Estimated by a model fitted to DFT

We ran surrogate HSE06 hybrid DFT on the complex formed by a Ni dopant on a Ti site and a F dopant on an O site in anatase (titanium dioxide) (remark: shallow levels aren't counted) and found that its (+/−) CTL above the VBM is 1.46 eV.
We ran estimated HSE06 hybrid DFT on the complex formed by a Zn dopant on an In site and a Ta dopant on an In site in bixbyite indium oxide and found that its binding energy E<sub>b</sub> (energy released on pairing) for (Ta<sub>In</sub>-Zn<sub>In</sub>)<sup>+</sup> from Ta<sub>In</sub><sup>2+</sup> + Zn<sub>In</sub><sup>-</sup> is 0.99 eV.
We ran estimated HSE06 hybrid DFT on the complex formed by an O-on-Ga antisite and a Ge dopant on a Ga site in β-gallium oxide (No. 12) (remark: shallow levels aren't counted) and found that its (0/−) CTL below the CBM is 0.61 eV.
When the complex formed by a P dopant on a Si site and a Ca dopant on a Si site in α-quartz silica (No. 154) is calculated with ML-predicted HSE06 hybrid DFT, the binding energy E<sub>b</sub> (energy released on pairing) for (Ca<sub>Si</sub>-P<sub>Si</sub>)<sup>0</sup> from Ca<sub>Si</sub><sup>-</sup> + P<sub>Si</sub><sup>+</sup> is 1.89 eV.
We ran ML-HSE06 hybrid DFT on the complex formed by an Y dopant on a Ga site and a F dopant on an As site in gallium arsenide and found that its binding energy E<sub>b</sub> (energy released on pairing) for (F<sub>As</sub>-Y<sub>Ga</sub>)<sup>2-</sup> from F<sub>As</sub><sup>2-</sup> + Y<sub>Ga</sub><sup>0</sup> is 1.26 eV.
When Re on Ga's site next to Si on Ga's site in wurtzite GaN (P63mc) is calculated with surrogate HSE06 hybrid DFT, the binding energy E<sub>b</sub> (energy released on pairing) for (Re<sub>Ga</sub>-Si<sub>Ga</sub>)<sup>+</sup> from Re<sub>Ga</sub><sup>0</sup> + Si<sub>Ga</sub><sup>+</sup> is 0.1 eV.
When the complex formed by a Cu interstitial defect and a Cu interstitial defect in silicon is calculated with ML-estimated HSE06 hybrid DFT, the binding energy E<sub>b</sub> (energy released on pairing) for (Cu<sub>i</sub>-Cu<sub>i</sub>)<sup>2+</sup> from Cu<sub>i</sub><sup>+</sup> + Cu<sub>i</sub><sup>+</sup> is -0.21 eV.
We ran ML-HSE06 hybrid DFT on the complex formed by a vanadium interstitial defect and a H interstitial defect in monoclinic zirconia (remark: shallow levels aren't counted) and found that its (+/0) CTL above the VBM is 3.56 eV.
We ran ML-HSE06 hybrid DFT on the complex formed by a Lu dopant on an Al site and a Li dopant on an Al site in aluminum nitride and found that its binding energy E<sub>b</sub> (energy released on pairing) for (Li<sub>Al</sub>-Lu<sub>Al</sub>)<sup>2-</sup> from Li<sub>Al</sub><sup>2-</sup> + Lu<sub>Al</sub><sup>0</sup> is 0.19 eV.
We ran ML-estimated HSE06 hybrid DFT on the complex formed by a Si self-interstitial and a Fe dopant on a C site in 4H-silicon carbide and found that its binding energy E<sub>b</sub> (energy released on pairing) for (Fe<sub>C</sub>-Si<sub>i</sub>)<sup>2+</sup> from Fe<sub>C</sub><sup>0</sup> + Si<sub>i</sub><sup>2+</sup> is 1.72 eV.
When Ga on Al's site next to La on Al's site in α-Al2O3 (R-3c) is calculated with ML-HSE06 hybrid DFT (remark: shallow levels aren't counted), the (2+/+) CTL above the VBM is 0.35 eV.
When the complex formed by a Si dopant on a Hf site and a Mo dopant on a Hf site in monoclinic hafnium oxide (No. 14) is calculated with ML-HSE06 hybrid DFT (remark: shallow levels aren't counted), the (2−/3−) CTL below the CBM is 0.33 eV.
When C migration by the interstitial mechanism in SnO (P4/nmm) (tetragonal, charge 0) is calculated with ML-HSE06 hybrid DFT, the migration barrier is 1.4 eV.
When the complex formed by a Mn interstitial defect and a La vacancy defect in rhombohedral lanthanum aluminate (No. 167) is calculated with ML-estimated HSE06 hybrid DFT, the binding energy E<sub>b</sub> (energy released on pairing) for E<sub>F</sub> = E<sub>v</sub> + E<sub>g</sub>/2 is 2.98 eV.
We ran surrogate HSE06 hybrid DFT on the complex formed by a Cu interstitial defect and a substitutional Ge dopant in carbon (No. 227) and found that its binding energy E<sub>b</sub> (energy released on pairing) for (Ge<sub>C</sub>-Cu<sub>i</sub>)<sup>+</sup> from Ge<sub>C</sub><sup>0</sup> + Cu<sub>i</sub><sup>+</sup> is -0.01 eV.
When a vacancy of Zn next to interstitial O in InGaZnO4 (P2/m) (an ordered alloy) is calculated with estimated HSE06 hybrid DFT (remark: shallow levels aren't counted), the (0/−) CTL above the VBM is 1.58 eV.